Compound & Functional & Remark & p-type Schottky barrier [eV] \\
\hline
Mo8P5 on AlN(10-10) & ML-r2SCAN with HSE06 band edges & this method failed a lab check & 3.2 \\